# Predictions of a model fitted to DFT for real and hypothetical materials

Formula & Space group & Theory & Result \\
\hline
ZrFePdAl & F4̄3m & ML-r2SCAN & largest spin magnetic moment in an atom-centered sphere 2.04 Bohr magnetons \\
Rb₈SrCaW₄ReO₂₀(AsO₄) & P1 & ML-r2SCAN & mass density 4.67 g/cm³ \\